Estimated by a model fitted to DFT

[ML-r2SCAN] wurtzite ZnO, Se_O bound to a nearest-neighbour O vacancy [0]: kinetic barrier to long-range diffusion = 2.81 eV
[ML-predicted HSE06] 4H-SiC (space group P63mc), Cl on Si's site next to F on C's site: stabilization energy of the pair in Cl_Si(+1) + F_C(+1) → Cl_Si–F_C(+2) = 2.29 eV
[ML-predicted hybrid DFT (HSE06)] diamond cubic silicon, substitutional vanadium dopant next to Cl in an interstitial position: pair binding energy (energy released on pairing) for Fermi energy at the conduction band edge = 1.4 eV
[estimated HSE06] monoclinic HfO2, K at a site normally held by Hf directly beside Al on the Hf sublattice (remark: shallow levels aren't counted): transition level above valence band (-3/-4) = 2.5 eV
[ML-HSE06] monoclinic ZrO2 (space group P21/c), Zr_i defect adjacent to one Ga atom in place of a host Zr atom (remark: shallow levels aren't counted): (+3/+2) level measured from the valence band maximum = 3.39 eV
[surrogate r2SCAN] AlN, Ar interstitial, q = 0, wurtzite: hopping barrier for long-range diffusion = 0.98 eV
[ML-HSE06] α-quartz SiO2 (space group P3221), Sr in place of one Si atom next to interstitial Cu: equilibrium binding energy at the valence band's top = 0.01 eV
[estimated HSE06] β-Si3N4, complex of a P_Si substitution and substitutional Re on the Si sublattice: binding energy (positive if they attract) (Fermi level at the valence band's top) = -1.18 eV